Machine-learning estimates, not calculations

Calculations on the bcc sodium (110)/rhombohedral LaCuO3 (01-12) interface with surrogate r2SCAN+rVV10 yield a W_sep of 2.99 J/m^2.

With surrogate r2SCAN+rVV10, we obtain for P-3m1 TiSe2(0001) on Pnma Ru2Si(010) a W_sep of 1.33 J/m^2.

With surrogate r2SCAN+rVV10, we obtain for Im-3m Cs(100) on P63/mmc Dy(10-11) a W_sep of 0.52 J/m^2.

Calculations on the fcc platinum (100)/hexagonal YCuO2 (11-22) interface with surrogate r2SCAN+rVV10 (remark: this method failed a lab check: work of separation) yield a W_sep of 1.72 J/m^2.

With surrogate r2SCAN+rVV10, we obtain for the hexagonal Mo2GaC (0001)/D03 triiron silicide (110) interface a W_sep of 5.23 J/m^2.

With surrogate r2SCAN+rVV10, we obtain for the NaCl-type erbium arsenide (100)/η′-Cu6Sn5 (100) interface a W_sep of 1.19 J/m^2.

With surrogate r2SCAN+rVV10, we obtain for the orthorhombic zirconium digermanide (021)/L21 Co2FeSi (110) interface a W_sep of 2.9 J/m^2.

With surrogate r2SCAN+rVV10, we obtain for R-3c AlF3(01-12) on C2/m MgV2O6(001) a W_sep of 0.62 J/m^2.

With surrogate r2SCAN+rVV10, we obtain for the AgMg (110)/lithium tantalate (11−20) interface (remark: this method failed a lab check: a work of adhesion's change between two substrates) a W_sep of 1.33 J/m^2.

With surrogate r2SCAN+rVV10, we obtain for the rhombohedral B13C2 (0001)/hexagonal Al5C3N (0001) interface (remark: this method failed a lab check: work of separation) a W_sep of 2.35 J/m^2.

Calculations on the tetragonal Cu2CdSiTe4 (001)/orthorhombic lead zirconate (001) interface with surrogate r2SCAN+rVV10 yield a W_sep of 0.77 J/m^2.

With surrogate r2SCAN+rVV10, we obtain for the bcc vanadium (100)/cubic MgAg (111) interface a W_sep of 2.68 J/m^2.

Calculations on the cubic aluminum arsenide (110)/tetragonal BaZrN2 (001) interface with surrogate r2SCAN+rVV10 yield a W_sep of 0.66 J/m^2.

With surrogate r2SCAN+rVV10, we obtain for the cubic iron (100)/tetragonal BaCu2O2 (001) interface (remark: this method failed a lab check: work of separation) a W_sep of 1.33 J/m^2.

Calculations on the cubic scandium monosulfide (100)/monoclinic strontium pyroborate (001) interface with surrogate r2SCAN+rVV10 (remark: this method failed a lab check: work of separation) yield a W_sep of 0.79 J/m^2.

With surrogate r2SCAN+rVV10, we obtain for the hexagonal YCu5 (10-10)/rhombohedral indium monoselenide (0001) interface (remark: this method failed a lab check: work of separation) a W_sep of 1.4 J/m^2.